## Y4Ag3Te6P8AuO18 in No. 8
ML-DFT-HSE06 results
clamped-ion dielectric permittivity ε(∞): 4.95

## BaSc3(BO3)4 in No. 155
ML-DFT-HSE06 results
predicted E_gap: 0.00 eV

## Pbcn W2C(111) on F-43m AlAs(110)
ML-r²SCAN+rVV10 results
remark: this method failed a lab check
ideal work of separation: 2.54 J m⁻²

## trigonal MgBr2(0001)/cubic MnO(100)
ML-r²SCAN+rVV10 results
remark: this method failed a lab check
ideal work of separation: 0.31 J m⁻²